- amorphous SiO2–Ta2O5 (85.1 mol% SiO2, 14.9 mol% Ta2O5): ML-r²SCAN+rVV10 (remark: a learned potential made the glass) Young's modulus of elasticity 67 GPa
- amorphous Ta94H6 (at.%, ρ = 1.474 g/cm³): ML-r²SCAN+rVV10 (remark: a learned potential made the glass) Young's modulus of elasticity 116 GPa
- amorphous P8Te92 (at.%): ML-r²SCAN+rVV10 (remark: a learned potential made the glass) Young's modulus of elasticity 19.2 GPa
- amorphous Ni47Ta41P12 (at.%): ML-r2SCAN meta-GGA (remark: a learned potential made the glass; the modulus is about 15% above a fully relaxed glass's) Young's modulus of elasticity 162 GPa
- amorphous Ge25Si38Se37 (at.%): ML-r²SCAN+rVV10 (remark: a learned potential made the glass) Young's modulus of elasticity 49.6 GPa
- amorphous Co48Zr20Nb20Si12 (at.%): ML-r2SCAN meta-GGA (remark: a learned potential made the glass; the modulus is about 15% above a fully relaxed glass's) Young's modulus of elasticity 138 GPa
- amorphous Al2O3-Y2O3 (molar ratio 87:13): ML-r²SCAN+rVV10 (remark: a learned potential made the glass) Young's modulus of elasticity 146 GPa
- amorphous Si93Al7 oxynitride with 95% N: ML-r²SCAN+rVV10 (remark: a learned potential made the glass) Young's modulus of elasticity 254 GPa
- amorphous Ga2O3-In2O3-ZnO (molar ratio 45.8:23.7:30.5): ML-r²SCAN+rVV10 (remark: a learned potential made the glass) Young's modulus of elasticity 108 GPa
- amorphous P65Zn24Hf11 oxide: ML-r²SCAN+rVV10 (remark: a learned potential made the glass) Young's modulus of elasticity 58 GPa
- amorphous Ta2O5–TiO2–GeO2 (75.4 mol% Ta2O5, 12.3 mol% TiO2, 12.3 mol% GeO2): ML-r²SCAN+rVV10 (remark: a learned potential made the glass) Young's modulus of elasticity 91 GPa
- amorphous Sn22Ge35Sb11Se32 (at.%): ML-r²SCAN+rVV10 (remark: a learned potential made the glass) Young's modulus of elasticity 38.0 GPa
- amorphous W23Sb17Te60 (at.%): ML-r²SCAN+rVV10 (remark: a learned potential made the glass) Young's modulus of elasticity 30.4 GPa
- amorphous B2O3–PbO–Ga2O3 (68.1 mol% B2O3, 27.6 mol% PbO, 4.3 mol% Ga2O3): ML-r²SCAN+rVV10 (remark: a learned potential made the glass) Young's modulus of elasticity 36.4 GPa
- amorphous C44H22Si34 (ρ = 2.476 g/cm³): ML-r²SCAN+rVV10 (remark: a learned potential made the glass) Young's modulus of elasticity 221 GPa
- amorphous As26Te74 (at.%): ML-r²SCAN+rVV10 (remark: a learned potential made the glass) Young's modulus of elasticity 18.8 GPa
- amorphous In2O3–SnO2–ZnO–GeO2 (35.1 mol% In2O3, 27 mol% SnO2, 21.6 mol% ZnO, 16.2 mol% GeO2): ML-r²SCAN+rVV10 (remark: a learned potential made the glass) Young's modulus of elasticity 106 GPa
- amorphous Ga71Zn18In11 oxide: ML-r²SCAN+rVV10 (remark: a learned potential made the glass) Young's modulus of elasticity 109 GPa
- amorphous Zn79Sn14In7 oxide: ML-r²SCAN+rVV10 (remark: a learned potential made the glass) Young's modulus of elasticity 101 GPa
- amorphous Y13Ga10Se73S4 (at.%): ML-r²SCAN+rVV10 (remark: a learned potential made the glass) Young's modulus of elasticity 23.4 GPa
- amorphous Ge24Sb33Te9Se34 (at.%): ML-r²SCAN+rVV10 (remark: a learned potential made the glass) Young's modulus of elasticity 26.7 GPa
- amorphous Hf21B2Te77 (at.%): ML-r2SCAN meta-GGA (remark: a learned potential made the glass; the modulus is about 15% above a fully relaxed glass's) Young's modulus of elasticity 25.3 GPa
- amorphous ZrO2-TiO2 (molar ratio 75:25): ML-r²SCAN+rVV10 (remark: a learned potential made the glass) Young's modulus of elasticity 138 GPa
- amorphous Si0.53B0.3Ca0.17O0.35N0.89: ML-r²SCAN+rVV10 (remark: a learned potential made the glass) Young's modulus of elasticity 140 GPa
- amorphous Ge22As15Te53Se10 (at.%): ML-r²SCAN+rVV10 (remark: a learned potential made the glass) Young's modulus of elasticity 19.9 GPa
- amorphous Nb2O5–SiO2–SrO (43.9 mol% Nb2O5, 38.8 mol% SiO2, 17.3 mol% SrO): ML-r²SCAN+rVV10 (remark: a learned potential made the glass) Young's modulus of elasticity 62 GPa
- amorphous Ti9Ge7Se52S32 (at.%): ML-r²SCAN+rVV10 (remark: a learned potential made the glass) Young's modulus of elasticity 14.2 GPa
- amorphous Ge12Sb40Te48 (at.%): ML-r²SCAN+rVV10 (remark: a learned potential made the glass) Young's modulus of elasticity 23.3 GPa
- amorphous SnO2–MgO–Ga2O3 (65.2 mol% SnO2, 24.3 mol% MgO, 10.5 mol% Ga2O3): ML-r²SCAN+rVV10 (remark: a learned potential made the glass) Young's modulus of elasticity 130 GPa
- amorphous Ti82Si18: ML-r2SCAN meta-GGA (remark: a learned potential made the glass; the modulus is about 15% above a fully relaxed glass's) Young's modulus of elasticity 121 GPa
- amorphous Si66Hf25Zn9 oxide: ML-r²SCAN+rVV10 (remark: a learned potential made the glass) Young's modulus of elasticity 75 GPa
- amorphous TiO2–SiO2–Al2O3–Y2O3 (39.8 mol% TiO2, 36 mol% SiO2, 12.4 mol% Al2O3, 11.8 mol% Y2O3): ML-r²SCAN+rVV10 (remark: a learned potential made the glass) Young's modulus of elasticity 103 GPa